Learned estimates of DFT results (not simulated directly)

compound, functional, remark, W_sep [J m-2]
R-3m calcium cyanamide (01-12)/Ama2 Sr₂SnS₄(100) junction, ML-r²SCAN+rVV10, this method failed a lab check, 0.53
P63/mcm Zr5Al3C(10-10) on Fd-3m Si(100), ML-r²SCAN+rVV10, this method failed a lab check, 2.81
Cmcm tin selenide (010)/P4₃2₁2 yttrium pyrogermanate (001) junction, ML-r²SCAN+rVV10, this method failed a lab check, 0.60
R-3m antimony(01-15)/P6₃/mmc AuSn(0001) junction, ML-r²SCAN+rVV10, this method failed a lab check, 1.17